Estimated by a model fitted to DFT

* monoclinic HfO$_{2}$ in P2$_{1}$/c, complex of an oxygen vacancy and a tellurium-for-oxygen substitution: ML-HSE06 hybrid DFT complex binding energy for Te$_{\mathrm{O}}^{4+}$ + V$_{\mathrm{O}}^{2+}$ ⇌ (Te$_{\mathrm{O}}$–V$_{\mathrm{O}}$)$^{6+}$ (energy released on pairing) -0.42 eV
* 4H-SiC, complex of a nitrogen-for-silicon substitution and a chromium-for-silicon substitution: ML-HSE06 hybrid DFT complex binding energy for Cr$_{\mathrm{Si}}^{+}$ + N$_{\mathrm{Si}}^{+}$ ⇌ (Cr$_{\mathrm{Si}}$–N$_{\mathrm{Si}}$)$^{2+}$ (energy released on pairing) -0.03 eV